Surrogate-model predictions

Q: What does estimated HSE06 hybrid DFT give for Mn on Hf's site next to Sn on Hf's site in monoclinic HfO2 [P21/c] (remark: shallow levels aren't counted)?
A: The transition level ε(+1/0) measured from the VBM is 1.12 eV.

Q: What does ML-HSE06 hybrid DFT give for the Cl-Sc pair (Cl_i–Sc_Y) in C-type yttrium oxide?
A: The binding energy Eb (positive = bound) for EF = Ev + Eg/2 is 0.33 eV.

Q: What does estimated HSE06 hybrid DFT give for the In-Al pair (InC–AlSi) in 3C-silicon carbide [F-43m, no. 216]?
A: The binding energy Eb (positive = bound) for EF = Ev + Eg/2 is 0.92 eV.

Task: estimate the ML-estimated HSE06 hybrid DFT result for the Te-C pair (TeN–CN) in β-silicon nitride (remark: shallow levels aren't counted).
Answer: transition level ε(+1/0) measured from the VBM 1.69 eV